non-crystalline Ga-Se-Ge (18 at.% Se and 16 at.% Ge, balance Ga) / ML-r2SCAN+rVV10 (remark: a learned potential made the glass) / density ρ: 5.28 g cm⁻³
amorphous Al59Si22Li19 oxide / ML-r2SCAN+rVV10 (remark: a learned potential made the glass) / density ρ: 2.72 g cm⁻³
amorphous As29In26Se45 / ML-r2SCAN+rVV10 (remark: a learned potential made the glass) / density ρ: 5.26 g cm⁻³
a-Sn-Ge-As (24 at.% Ge and 15 at.% As, balance Sn) / ML-r2SCAN+rVV10 (remark: a learned potential made the glass) / density ρ: 6.03 g cm⁻³